Wherever a method is named below, the value is a machine-learned estimate of what it would give, not a calculation or measurement. Some random noise has been added.

Modelling the niobium interstitial in the interfacial region of Hf3Rh5/Ge (001) (remark: an idealized interface) with ML-DFT-r2SCAN, one finds that the segregation energy (best interface site versus semiconductor bulk, negative values favour pile-up) is about -3.00 eV.
In ML-DFT-r2SCAN, the interfacial segregation energy (energy at the preferred interface site, taking the semiconductor interior as zero) associated with a single hafnium interstitial at the Ge (001) face beneath a layer of a-Lu0.8Nb0.2O1.7 (remark: an idealized interface; a learned potential made the glass) is about -6.1 eV.
The interface segregation energy obtained with ML-DFT-r2SCAN for one boron atom in an interstitial position where La5Si3 meets Si (001) (remark: an idealized interface) is -3.0 eV.
With ML-DFT-r2SCAN, the best-site segregation energy for an interface between Hf3Si2 (U3Si2 type) and Si (111) containing the manganese interstitial (remark: an idealized interface) is about -2.5 eV.
For the segregation energy (negative when the best interface site is more stable than a site inside the semiconductor) of the Fe_i defect at the interface between CuGa2 and Si (111) (remark: an idealized interface), ML-DFT-r2SCAN yields -1.4 eV.
Evaluating the best-site segregation energy (interface minus semiconductor interior) for indium occupying one Si site at an interface site in the Ti2Cu3/Si (001) stack (remark: an idealized interface) with ML-DFT-r2SCAN gives -1.7 eV.
